These calculated values have been blurred a little, so none is exact

approximate HSE06 run on monoclinic HfO2 (P21/c), Nb substituting for Hf in the first coordination shell of one F atom in an interstitial position (remark: Nb_Hf–F_i can rearrange into a lower defect; the host may rearrange around F_i(0); F_i can rearrange into a lower defect) finished: defect-pair binding energy for Nb_Hf(+1) + F_i(0) → Nb_Hf–F_i(+1) = -0.09 eV
approximate HSE06 run on silicon, nearest-neighbour configuration of a single Au atom replacing Si and a single In atom replacing Si finished: binding energy for Au_Si(-1) + In_Si(-1) → Au_Si–In_Si(-2) = 0.61 eV
approximate HSE06 run on wurtzite GaN, O_N-N_i complex finished: association energy for O_N(+1) + N_i(-1) → O_N–N_i(0) = 1.42 eV
approximate HSE06 run on monoclinic ZrO2, vacant zirconium site beside tantalum at a zirconium site (remark: v_Zr can rearrange into a lower defect) finished: binding energy with the Fermi level at the conduction band's bottom = 0.44 eV